Q: What does ML-r²SCAN give for crystalline Ru3Pt on amorphous HfO2 (remark: a learned potential made the glass; this method failed a lab check)?
A: The effective work function (EWF) is 4.78 eV.

Q: What does ML-r²SCAN give for the Al<sub>3</sub>Be/amorphous HfO<sub>2</sub> interface (remark: a learned potential made the glass; this method failed a lab check)?
A: The effective work function (EWF) is 3.48 eV.

Q: What does ML-r²SCAN give for the Sc<sub>3</sub>Mo/amorphous Al<sub>2</sub>O<sub>3</sub> interface, with 2 O/nm² at the interface (remark: a learned potential made the glass; this method failed a lab check)?
A: The effective work function (EWF) is 3.39 eV.

Task: estimate the ML-r²SCAN result for Ta3W on amorphous HfO2 with 4.5 O/nm² between them (remark: a learned potential made the glass; this method failed a lab check).
Answer: effective work function (EWF) 3.95 eV

Task: estimate the ML-r²SCAN result for Rh3Mg on amorphous ZrO2 (remark: a learned potential made the glass; this method failed a lab check).
Answer: effective work function (EWF) 4.20 eV

Task: estimate the ML-r²SCAN result for the RuSc/amorphous ZrO<sub>2</sub> interface (remark: a learned potential made the glass; this method failed a lab check).
Answer: effective work function (EWF) 3.69 eV

Q: What does ML-r²SCAN give for the crystalline Nb<sub>3</sub>ZrN<sub>4</sub>/amorphous ZrO<sub>2</sub> interface, with 7 O/nm² at the interface (remark: a learned potential made the glass; this method failed a lab check)?
A: The effective work function (EWF) is 4.73 eV.

Q: What does ML-r²SCAN give for crystalline MoTiN2 on amorphous HfO2 (remark: a learned potential made the glass; this method failed a lab check)?
A: The effective work function (EWF) is 3.83 eV.

Task: estimate the ML-r²SCAN result for the IrGa/amorphous ZrO<sub>2</sub> interface (remark: a learned potential made the glass; this method failed a lab check).
Answer: effective work function (EWF) 4.18 eV

Q: What does ML-r²SCAN give for the crystalline ZnAg/amorphous Al<sub>2</sub>O<sub>3</sub> interface, with 4.5 O/nm² at the interface (remark: a learned potential made the glass; this method failed a lab check)?
A: The effective work function (EWF) is 5.27 eV.

Q: What does ML-r²SCAN give for the crystalline CrMo/amorphous HfO<sub>2</sub> interface, with 7 O/nm² at the interface (remark: a learned potential made the glass; this method failed a lab check)?
A: The effective work function (EWF) is 4.44 eV.

Q: What does ML-r²SCAN give for Cr3Ta on amorphous HfO2 with 4.5 O/nm² between them (remark: a learned potential made the glass; this method failed a lab check)?
A: The effective work function (EWF) is 4.13 eV.